| crystal | symmetry | system | theory | remark | result |
|---|---|---|---|---|---|
| Co31Se12 | P321 | single Co ↔ Se site swap, charge: 0 | ML-r²SCAN | - | energy required to interchange two atoms on nearby lattice sites 2.00 eV |
| NbAl3 contact to AlN(0001) | - | - | ML-r2SCAN with HSE06 band edges | this method failed a lab check | barrier height Φ_Bn 2.92 eV |
| Y2PtAuGa4 | Amm2 | - | ML-r²SCAN | - | ω_p 3.53 eV |
| Ra3Ge2Si2Se | Ima2 | - | ML-r2SCAN+rVV10 | without LO-TO splitting | highest-frequency Γ mode without LO–TO splitting 398 cm⁻¹ |